ML-DFT (r2SCAN) predicts that non-crystalline Sr–Si–Sc–O–N (22.7 at.% Sr, 13.1 at.% Si, 7.8 at.% Sc, 47.9 at.% O and 8.5 at.% N) (remark: a learned potential made the glass) has an energy of formation (E_form) of -2.93 eV per atom.
ML-r2SCAN+D3 gives non-crystalline SiAsTeS (atomic ratio Si:As:Te:S = 36:18:14:32) (remark: a learned potential made the glass) an energy of formation (E_form) of -0.23 eV per atom.
ML-DFT (r2SCAN) gives non-crystalline Al–Y–Si–O (20.7 at.% Al, 14.1 at.% Y, 4.3 at.% Si and 60.9 at.% O) (remark: a learned potential made the glass) an energy of formation (E_form) of -3.36 eV per atom.
ML-DFT (r2SCAN) gives non-crystalline Si–Al–O–N (21.4 at.% Si, 19 at.% Al, 36.4 at.% O and 23.3 at.% N) (remark: a learned potential made the glass) an energy of formation (E_form) of -2.20 eV per atom.
ML-DFT (r2SCAN) gives amorphous Si77Mg23 oxide (remark: a learned potential made the glass) an energy of formation (E_form) of -2.91 eV per atom.
ML-r2SCAN+D3 predicts that amorphous Ge27As38S35 (remark: a learned potential made the glass) has an energy of formation (E_form) of -0.06 eV per atom.
ML-r2SCAN+D3 gives non-crystalline GeSbSeS (atomic ratio Ge:Sb:Se:S = 14:23:39:24) (remark: a learned potential made the glass) an energy of formation (E_form) of -0.21 eV per atom.
ML-DFT (r2SCAN) gives non-crystalline Si–Al–Y–O (27.6 at.% Si, 3.8 at.% Al, 3.1 at.% Y and 65.5 at.% O) (remark: a learned potential made the glass) an energy of formation (E_form) of -3.01 eV per atom.
ML-DFT (r2SCAN) gives non-crystalline Si–La–Y–O (19.5 at.% Si, 9.7 at.% La, 6.9 at.% Y and 63.9 at.% O) (remark: a learned potential made the glass) an energy of formation (E_form) of -3.34 eV per atom.
ML-DFT (r2SCAN) gives amorphous Si70Ta24Cu6 oxide (remark: a learned potential made the glass) an energy of formation (E_form) of -2.88 eV per atom.
ML-DFT (r2SCAN) predicts that non-crystalline Al–Si–Sc–O (20.2 at.% Al, 9.5 at.% Si, 8.4 at.% Sc and 61.9 at.% O) (remark: a learned potential made the glass) has an energy of formation (E_form) of -3.19 eV per atom.
ML-r2SCAN+D3 predicts that amorphous Ge69S27Si4 (remark: a learned potential made the glass) has an energy of formation (E_form) of -0.08 eV per atom.
ML-DFT (r2SCAN) predicts that non-crystalline La–Si–Ti–O (20.2 at.% La, 15 at.% Si, 1.5 at.% Ti and 63.3 at.% O) (remark: a learned potential made the glass) has an energy of formation (E_form) of -3.43 eV per atom.
ML-r2SCAN+D3 gives non-crystalline AsSeS (atomic ratio As:Se:S = 32:22:46) (remark: a learned potential made the glass) an energy of formation (E_form) of -0.01 eV per atom.
ML-DFT (r2SCAN) gives non-crystalline Si–Ti–O–N (30.2 at.% Si, 4.9 at.% Ti, 54.5 at.% O and 10.4 at.% N) (remark: a learned potential made the glass) an energy of formation (E_form) of -2.58 eV per atom.
ML-r2SCAN+D3 gives non-crystalline GeAsSe (atomic ratio Ge:As:Se = 12:20:68) (remark: a learned potential made the glass) an energy of formation (E_form) of -0.07 eV per atom.
ML-r2SCAN+D3 predicts that non-crystalline GaSiI (atomic ratio Ga:Si:I = 14:20:66) (remark: a learned potential made the glass) has an energy of formation (E_form) of -0.46 eV per atom.
ML-r2SCAN+D3 predicts that amorphous Si8Sb20S72 (remark: a learned potential made the glass) has an energy of formation (E_form) of -0.21 eV per atom.
ML-DFT (r2SCAN) gives non-crystalline Si–Al–O–N (22.5 at.% Si, 16.3 at.% Al, 44.7 at.% O and 16.5 at.% N) (remark: a learned potential made the glass) an energy of formation (E_form) of -2.41 eV per atom.
ML-r2SCAN+D3 predicts that non-crystalline LaAsSe (atomic ratio La:As:Se = 12:42:46) (remark: a learned potential made the glass) has an energy of formation (E_form) of -0.34 eV per atom.
ML-r2SCAN+D3 gives non-crystalline AsS3 (remark: a learned potential made the glass) an energy of formation (E_form) of 0.00 eV per atom.
ML-DFT (r2SCAN) predicts that non-crystalline Si–Al–Zr–O–N (24.5 at.% Si, 7.5 at.% Al, 3.6 at.% Zr, 58.7 at.% O and 5.8 at.% N) (remark: a learned potential made the glass) has an energy of formation (E_form) of -2.80 eV per atom.
ML-DFT (r2SCAN) gives amorphous Al58Y23Si19 oxide (remark: a learned potential made the glass) an energy of formation (E_form) of -3.25 eV per atom.
ML-r2SCAN+D3 gives non-crystalline GeAsSeS (atomic ratio Ge:As:Se:S = 31:29:26:14) (remark: a learned potential made the glass) an energy of formation (E_form) of -0.07 eV per atom.